Machine-learning estimates, not calculations

| compound | method | remark | interface separation energy [J m⁻²] |
|---|---|---|---|
| Tl2O(0001) [R-3m] covered by Pt3Si(11-1) [C2/m] | ML-predicted r²SCAN+rVV10 | this method failed a lab check: work of separation | 1.21 |
| Fd-3m HfW2(111) on Fm-3m PtSn2(110) | ML-predicted r²SCAN+rVV10 | - | 3.3 |
| F-43m Li2AgSb(100) on Fm-3m NiO(100) | ML-predicted r²SCAN+rVV10 | - | 1.06 |
| RbPrSe2(0001) [R-3m] covered by MoP(0001) [P-6m2] | ML-predicted r²SCAN+rVV10 | this method failed a lab check: work of separation | 0.66 |